# Predictions of a model fitted to DFT for materials that may not exist (not first-principles results)

ML-r²SCAN with HSE06 band edges run on triclinic WTiO5 in P-1, oxygen self-interstitial (remark: further charges may be stable) finished: (+1/0) level relative to the valence band maximum = 1.66 eV
ML-DFT (r2SCAN) run on glassy Al0.6Si0.4O1.19N0.34 (remark: a learned potential made the glass) finished: predicted E_gap (incl. tail states) = 3.53 eV
ML-r²SCAN with HSE06 band edges run on CsV2P5O16 in Pc, O vacancy, in the growth that favours it most (remark: further charges may be stable) finished: defect formation energy at mid-gap = 1.17 eV
ML-RPBE run on monoclinic Zn8Mn(401) surface in C2/m finished: E_ads(N) from RPBE = 0.69 eV
ML-r²SCAN+rVV10 run on orthorhombic BiCdCa2P in Cmc21 finished: CBM effective mass = 0.235 m_e
ML-DFT (r2SCAN) run on cubic wolfram (W) in Pm-3n, Rh as a dilute alloying solute finished: solution energy relative to the elemental solute = -0.01 eV
ML-DD-r²SCANH with spin-orbit coupling run on Sr2YTaO6 in R-3 finished: predicted band-gap energy = 6.58 eV
ML-DFT (r2SCAN) run on trigonal Cu3Ag2 in P-3m1 finished: shear modulus = 33.2 GPa
ML-GW (G0W0 from r²SCAN) run on orthorhombic Cu2Mg11Sb8 in Imm2 finished: predicted band-gap energy = 0.92 eV
ML-hybrid DFT (HSE06) run on triclinic Ag2SeS4 in P1, silver on the selenium site (remark: further charges may be stable) finished: (+1/0) level relative to the valence band maximum = 0.34 eV
ML-DFT (r2SCAN) run on GdMo16O44 in R-3 finished: plasma frequency = 1.63 eV
ML-HSE06 with spin–orbit coupling run on ZnxCd1−xSe (x = 0.375)/HgS (substrate: InP(110)) (remark: this method failed a lab check) finished: conduction band offset ΔEc (positive if lower in the first layer) = -0.94 eV
ML-r²SCAN+U run on Ni2AlO2(BO3) in Pbam finished: CBM effective mass = 8.7 m_e
ML-HSE06 with spin–orbit coupling run on InxGa1−xSb (x = 0.5)/GaAs1−xSbx (x = 0.25) (substrate: GaAs(001)) (remark: this method failed a lab check) finished: valence band offset ΔEv (positive if lower in the second layer) = 0.94 eV
ML-r²SCAN+D3 run on glassy Ga20As29Sb17Se34 (at.%) (remark: a learned potential made the glass) finished: energy of formation per atom = -0.22 eV/atom
ML-r²SCAN+rVV10 with HSE06 band edges run on Pb(001) on NaTaO3(120) (orthorhombic perovskite structure) finished: electron Schottky barrier = -0.06 eV